Approximate values from a learned model for possibly hypothetical materials (not first-principles results)

Mg2GaHf in P4/mmm
functional: ML-r²SCAN
ε2 at 5 eV excluding the intraband (Drude) term: 9.5

As3CrZr4 in Pmm2
functional: ML-r²SCAN
ε2 at 5 eV excluding the intraband (Drude) term: 10.6

Au7Ir2Al6Ti2 in Fd-3m
functional: ML-r²SCAN
ε2 at 5 eV excluding the intraband (Drude) term: 7.76

Sr2Rh3GeAs4 in P-4m2
functional: ML-r²SCAN
ε2 at 5 eV excluding the intraband (Drude) term: 8.02

Bi3In8Ba in P3m1
functional: ML-r²SCAN
ε2 at 5 eV excluding the intraband (Drude) term: 2.80

Pt5Zn12Sc2 in R-3m
functional: ML-r²SCAN
ε2 at 5 eV excluding the intraband (Drude) term: 7.45

Hf2PdGa in P63/mmc
functional: ML-r²SCAN
ε2 at 5 eV excluding the intraband (Drude) term: 9.7

Sc2FeSn3Ge3Ru in P6_3/mmc
functional: ML-r²SCAN
ε2 at 5 eV excluding the intraband (Drude) term: 11.4

Ga2Ni2Ru4Pt3Au in R-3m
functional: ML-r²SCAN
ε2 at 5 eV excluding the intraband (Drude) term: 6.84

La14Zn3P28Ir21Au11 in P4/n
functional: ML-r²SCAN
ε2 at 5 eV excluding the intraband (Drude) term: 9.8

Ac2Pt3AuGe4 in P-4m2
functional: ML-r²SCAN
ε2 at 5 eV excluding the intraband (Drude) term: 8.29

BaCo6Ni2 in P4/mmm
functional: ML-r²SCAN
ε2 at 5 eV excluding the intraband (Drude) term: 4.51